README: all listed values are machine-learned estimates of what the stated method would give and should not be cited as calculations or measurements. Some random noise has been added.

This section concerns a single C interstitial adjacent to the Ga_Ge substitutional defect in SiGe, ordered as zinc blende (the real alloy is random), whose complex binding energy (sum of the two neutral formation energies minus that of the neutral pair) in surrogate HSE06 is about 1.3 eV.
For a dopant-vacancy complex of composition Si2V in Ge, the cluster binding energy (isolated neutral vacancy and dopants minus the neutral cluster) expected from surrogate HSE06 is about -0.10 eV.
If surrogate HSE06 is used for the nearest-neighbour configuration of Re on the Ge sublattice and substitutional As on the Si site in SiGe, ordered as zinc blende (the real alloy is random), the resulting pair stabilization energy (energy saved by combining two neutral defects into a neutral complex) is 1.37 eV.
Within the surrogate HSE06 approximation, the pair stabilization energy (energy saved by combining two neutral defects into a neutral complex) for SiGe, ordered as zinc blende (the real alloy is random) with a single Mn atom replacing Ge sitting right next to the Br_Si substitutional defect takes the value 2.64 eV.
We report the surrogate HSE06 defect-defect binding energy for a pair of adjacent defects in Si comprising one Al atom in an interstitial position and Cd on the Si sublattice (remark: all defects neutral) as 2.1 eV.
